Throughout this document, values are a machine-learned model's estimates of what the named functional would produce, not calculations or measurements. Some random noise has been added.

Estimated neutral complex binding energy for an extra Sc atom between lattice sites and an extra Fe atom between lattice sites on neighbouring sites in Sc2O3 (ML-predicted HSE06): -0.1 eV.
The ML-predicted HSE06 functional places the pair binding energy for In0.5Ga0.5As, with In and Ga in alternate (001) planes (the real alloy is mostly random) with a single Ru atom replacing In sitting right next to a vacancy on the In sublattice (remark: all defects neutral) at about 0.20 eV.
The ML-predicted HSE06 data give the association energy (energy released on pairing, with all species neutral) for Ni on the Ge sublattice directly beside substitutional Cl on the O site in rutile GeO2 as 4.1 eV.
Based on ML-predicted HSE06, the pair binding energy (neutral charge states, negative if unbound) for a complex of a single O interstitial and Si substituting for P at nearest-neighbour separation in InP is estimated at 1.1 eV.
ML-predicted HSE06 | the first-neighbour pair formed by an extra Zr atom between lattice sites and the Sb-on-Ge substitution in GeO2 (P3121) (remark: all defects neutral) | defect-defect binding energy | 1.9 eV
For the defect-defect binding energy of a single Zr vacancy and one Na atom in place of a host Si atom side by side in zircon, ZrSiO4 (remark: all defects neutral), ML-predicted HSE06 yields 4.6 eV.
The association energy (energy released on pairing, with all species neutral) obtained with ML-predicted HSE06 for the 1NN complex of one Bi atom in place of a host Mo atom with substitutional Ga on the Mo site in MoS2 (P63/mmc) is 0.5 eV.
For the binding energy (separated minus paired, all defects neutral) of substitutional Pd on the Si site as a nearest neighbour of the Si vacancy in α-quartz SiO2, ML-predicted HSE06 yields about 3.3 eV.
Going by ML-predicted HSE06, the pair binding energy (energy of the isolated neutral defects minus that of the neutral pair) for La at a site normally held by Ga paired with the S-on-N substitution at nearest-neighbour distance in wurtzite GaN should be 0.2 eV.
When a pair of adjacent defects in 3C-SiC comprising F at an interstitial site and the Ge_Si substitutional defect is treated with ML-predicted HSE06, the pair stabilization energy (energy saved by combining two neutral defects into a neutral complex) is about 0.8 eV.
For the defect binding energy (pair and separate parts all uncharged, positive means bound) of one Cl atom in place of a host O atom with the S-on-O substitution as its nearest neighbour in SnO2 (P42/mnm), ML-predicted HSE06 yields -0.1 eV.
Estimated binding energy (cost of moving the two defects far apart, all species neutral) for the nearest-neighbour configuration of a single Nb atom replacing Al and a vacancy on the O sublattice in θ-Al2O3 (ML-predicted HSE06): 0.73 eV.
Within ML-predicted HSE06, the neutral-pair binding energy for the nearest-neighbour pair of the Bi-on-N substitution and P substituting for N in BN (P63/mmc) comes to 1.3 eV.
